Surrogate-model predictions

- tetragonal V5Si3(100)/cubic LaCd(110) junction: estimated r²SCAN+rVV10 work of separation 2.7 J m-2
- fcc Cu(110)/NaTl-type LiGa(110) junction: estimated r²SCAN+rVV10 work of separation 2.7 J m-2
- rhombohedral CuRhO2(10-14)/cubic CdTe(110) junction: estimated r²SCAN+rVV10 work of separation 1 J m-2
- tetragonal Ti5Te4(110)/tetragonal RbAgO(110) junction: estimated r²SCAN+rVV10 (remark: this method failed a lab check: work of separation) work of separation 0.3 J m-2
- hexagonal AuSn(0001)/hexagonal Zr5Al3C(0001) junction: estimated r²SCAN+rVV10 work of separation 3.2 J m-2
- cubic PdCu3(100)/hexagonal YGa2(11-20) junction: estimated r²SCAN+rVV10 work of separation 3.2 J m-2
- trigonal Sc2C(01-11)/tetragonal Hf2Ge(101) junction: estimated r²SCAN+rVV10 work of separation 2.6 J m-2
- cubic VH2(111)/pyrite-type PdAs2(111) junction: estimated r²SCAN+rVV10 work of separation 1.7 J m-2